{"formula": "C2 Fe21 Ge4 In1 Ti4", "sg": "Cmmm", "xc": "ML-r²SCAN", "bulk modulus B0 [GPa]": 155}
{"formula": "Al1 La1 Nb1 Si1", "sg": "F-43m", "xc": "ML-r²SCAN", "bulk modulus B0 [GPa]": 93}
{"formula": "C2 Fe1 Sb1 Sc4", "sg": "P-6m2", "xc": "ML-r²SCAN", "bulk modulus B0 [GPa]": 102}
{"formula": "C10 Ca2 Fe1", "sg": "Pbam", "xc": "ML-r²SCAN", "bulk modulus B0 [GPa]": 131}
{"formula": "Cs2 Hg2 Pb1 Te4 Xe2", "sg": "C2/m", "xc": "ML-r²SCAN+rVV10", "bulk modulus B0 [GPa]": 18}
{"formula": "Sc2PtIn8", "sg": "P4/mmm", "xc": "ML-r²SCAN", "bulk modulus B0 [GPa]": 74}
{"formula": "O7 Sn1 V2", "sg": "R-3", "xc": "ML-r²SCAN+U", "bulk modulus B0 [GPa]": 28}
{"formula": "Al4 N1 Sb3", "sg": "P-43m", "xc": "ML-r²SCAN", "bulk modulus B0 [GPa]": 69}